Surrogate-model predictions for known or invented materials

crystal & case & functional & heat of solution from its element [eV] \\
\hline
alpha-aluminum & dilute Ir impurity & ML-r2SCAN & -2.21 \\